At the ML-DFT (r2SCAN) level, monoclinic Sr2YVO6 [C2/m, no. 12] (remark: without LO-TO splitting) shows a top zone-centre optical mode of 794 cm⁻¹. At the ML-optB86b-vdW level, NaTbO2 [R-3m] (remark: 4f levels left out) shows a predicted E_gap of 4.3 eV. According to ML-DFT (r2SCAN), Al0.55Y0.24Si0.12Ta0.09O1.65 glass (remark: a learned potential made the glass) has a predicted band gap E_g including band-tail states of 4.2 eV. According to ML-hybrid DFT (HSE06), a vacancy on the Ag sublattice in triclinic AgZn3AcSe5 [P1, no. 1] (remark: further charges may be stable) has a (0/-) defect level above the top of the valence band of 0.1 eV. At the ML-DFT (r2SCAN) level, the (1 1 0) surface plane of monoclinic Ru3Pt2 [C2/m, no. 12] shows a surface energy per unit area of 2.6 J m-2. At the ML-DFT (r2SCAN) level, rhombohedral Lu2Fe3Ge [R-3m, no. 166] shows a ħω_p of 2.5 eV. According to ML-r2SCAN+rVV10, Im-3m Na(100) on Pna21 BiInO3(100) (remark: this method failed a lab check) has a work of interfacial separation of 1.2 J m-2. At the ML-r2SCAN+rVV10 with HSE06 band edges level, lanthanum indate (001) covered by tantalum(110) shows an electron barrier height of 0.7 eV.